At the ML-r²SCAN with HSE06 band edges level, VNi₃ on a SiGe(001) substrate (remark: this method failed a lab check) shows a Φ_Bn of 0.7 eV.

According to ML-r²SCAN with HSE06 band edges, Ta₅Si₃ on a GaN(101̄0) substrate (remark: this method failed a lab check) has a Φ_Bn of 0.8 eV.

According to ML-r²SCAN with HSE06 band edges, PtGe₂ on a BAs(001) substrate (remark: this method failed a lab check) has a Φ_Bn of 1.4 eV.

At the ML-r²SCAN with HSE06 band edges level, Cr₃Ge on a Ga₂AsSb(110) substrate (remark: this method failed a lab check) shows a Φ_Bn of 0.1 eV.

At the ML-r²SCAN with HSE06 band edges level, PdGa on an AlN(0001̄) substrate (remark: this method failed a lab check) shows a Φ_Bn of 3.2 eV.

At the ML-r²SCAN with HSE06 band edges level, CaSi₂ on a GaN(101̄0) substrate (remark: this method failed a lab check) shows a Φ_Bn of 0.7 eV.

At the ML-r²SCAN with HSE06 band edges level, Pd5B2 on Si(111), with segregated P (remark: this method failed a lab check) shows a Φ_Bn of 0.5 eV.

According to ML-r²SCAN with HSE06 band edges, VP on a β-Ga₂O₃(100) substrate (remark: this method failed a lab check) has a Φ_Bn of 0.5 eV.

At the ML-r²SCAN with HSE06 band edges level, ScSi on an AlGaN₂(101̄0) substrate (remark: this method failed a lab check) shows a Φ_Bn of 1.7 eV.

At the ML-r²SCAN with HSE06 band edges level, Tl on a 4H-SiC(0001̄) substrate (remark: this method failed a lab check) shows a Φ_Bn of 2.4 eV.

According to ML-r²SCAN with HSE06 band edges, Ni₂Ga₃ on a H-terminated diamond(111) substrate (remark: this method failed a lab check) has a Φ_Bn of 4.8 eV.

According to ML-r²SCAN with HSE06 band edges, NbGa3 on ZnO(0001) (remark: this method failed a lab check) has a Φ_Bn of 0.0 eV.

At the ML-r²SCAN with HSE06 band edges level, VSi₂ on a ZnO(101̄0) substrate (remark: this method failed a lab check) shows a Φ_Bn of -0.2 eV.

At the ML-r²SCAN with HSE06 band edges level, YIr on AlGaN2(10-10) (remark: this method failed a lab check) shows a Φ_Bn of 1.8 eV.

At the ML-r²SCAN with HSE06 band edges level, Pd on 3C-SiC(001) (remark: this method failed a lab check) shows a Φ_Bn of 0.7 eV.

According to ML-r²SCAN with HSE06 band edges, Hf₂Si on a GaP(001) substrate (remark: this method failed a lab check) has a Φ_Bn of 1.0 eV.